Estimated by a model fitted to DFT

| Crystal | Theory | Remark | Work of separation [J/m2] |
|---|---|---|---|
| NdGa<sub>2</sub>(10-11)/MnAl(001) | surrogate r2SCAN+rVV10 | - | 2.85 |
| Nb(100)/Nb<sub>3</sub>S<sub>4</sub>(10-10) | surrogate r2SCAN+rVV10 | - | 3.06 |
| P41212 Ti5Si4(001) on Cmcm VB(010) | surrogate r2SCAN+rVV10 | - | 4.82 |
| hexagonal YSi<sub>2</sub>(10-11)/Ti<sub>2</sub>GaC(0001) | surrogate r2SCAN+rVV10 | - | 3.58 |
| TiC(100)/Pt<sub>3</sub>Ge(211) | surrogate r2SCAN+rVV10 | - | 2.86 |
| In<sub>6</sub>WO<sub>12</sub>(0001)/SrCaGe(001) | surrogate r2SCAN+rVV10 | - | 1.51 |
| Hf<sub>5</sub>Si<sub>3</sub>(10-11)/Au(110) | surrogate r2SCAN+rVV10 | - | 3.76 |
| P-4m2 HgCdTe2(100) [zincblende (110)] on Pnma SrSnO3(001) | surrogate r2SCAN+rVV10 | - | 0.72 |
| Zr(0001)/LiTaO<sub>3</sub>(11−20) interface | surrogate r2SCAN+rVV10 | this method failed a lab check: a work of adhesion's change between two substrates | 2.52 |
| HoNiSb(110)/SrBi<sub>2</sub>O<sub>4</sub>(100) | surrogate r2SCAN+rVV10 | - | 1.18 |
| Ti<sub>2</sub>AlC(0001)/Rb<sub>2</sub>PtS<sub>2</sub>(001) | surrogate r2SCAN+rVV10 | this method failed a lab check: work of separation | 0.36 |
| Fm-3m Cu(111) on F-43m BeSe(100) | surrogate r2SCAN+rVV10 | this method failed a lab check: work of separation | 1.26 |